| formula | space group | system | functional | remark | result |
|---|---|---|---|---|---|
| Cu24As7S32At | Cm | - | ML-r2SCAN+rVV10 | without LO-TO splitting | maximum zone-center phonon frequency (no LO-TO splitting) 388 1/cm |
| H18C24IN5O9 | P-1 | - | ML-r2SCAN+rVV10 | - | hole effective mass m_p* 9.6 m_e |
| Mg6NbS8 | Pmma | - | ML-DFT (r2SCAN) | - | formation enthalpy -1.54 eV/atom |
| TlLaP2S6 | P2_1/c | (010) surface | ML-r2SCAN+rVV10 | - | ionization potential 6.12 eV |
| P41212 Ti5Si4(001) on R-3m KNdTe2(10-11) | - | - | ML-r2SCAN+rVV10 | this method failed a lab check | interface separation energy 1.21 J m⁻² |
| Ti3PtZn2 | P4mm | (112) surface | ML-r2SCAN+rVV10 | - | work function 4.15 eV |
| Sr2Nb2Co4O13 | Pca21 | - | ML-DFT (r2SCAN) | - | static dielectric constant κ 19.4 |
| CdZnGe2P4 | I-4 | Ge on Zn's site | ML-r2SCAN with HSE06 band edges | further charges may be stable | (1+/0) level relative to the valence band maximum 1.20 eV |
| amorphous Hf66La34 oxynitride with 41% N | - | - | ML-r2SCAN+rVV10 | a learned potential made the glass | energy of formation -2.88 eV/atom |
| PdGdPt2 | I4/mmm | neutral vacant Gd site, Gd-rich | ML-DFT (r2SCAN) | - | defect formation energy 5.47 eV |
| FeBiO4·H2O | P-1 | - | ML-r2SCAN+U and HSE06 | - | static dielectric constant κ 16.5 |
| TlGeBr3 | Pnma | - | ML-r2SCAN+rVV10 | - | hole effective mass m_p* 0.84 m_e |
| Ga0.5In0.5As/Al0.25Ga0.75As0.1875Sb0.8125, (001) orientation, at the in-plane lattice constant of InP | - | - | ML-HSE06+SOC | this method failed a lab check | valence band offset ΔE_v (positive if lower in Al0.25Ga0.75As0.1875Sb0.8125) -0.58 eV |
| Au3LaO6 | P-1 | Au on the La site | ML-r2SCAN with HSE06 band edges | further charges may be stable | (0/1-) level relative to the valence band maximum 1.38 eV |
| SrCaMgAl3Si3P | Pm | - | ML-hybrid DFT (HSE06) | - | estimated bandgap 0.20 eV |
| a-As35Te13Ga6Se46 | - | - | ML-r2SCAN+D3 | a learned potential made the glass | estimated energy gap excluding band tails 1.43 eV |